Approximate values from a learned model.

Q: What does ML-r2SCAN+rVV10 with HSE06 band edges give for BaAgP (10-10) deposited on Ga2AsP (001) [zincblende (100)]?
A: The valence offset (film less substrate) is 0.48 eV.

Q: What does ML-r2SCAN+rVV10 with HSE06 band edges give for TlSe (110) deposited on KCuO2 (010)?
A: The valence offset (film less substrate) is 1.80 eV.

Q: What does ML-r2SCAN+rVV10 with HSE06 band edges give for OsSb2 (101) deposited on SiC2N4 (111)?
A: The valence offset (film less substrate) is 2.13 eV.

Task: estimate the ML-r2SCAN+rVV10 with HSE06 band edges result for CaNb2O6 (010) deposited on InP (110).
Answer: valence offset (film less substrate) -3.22 eV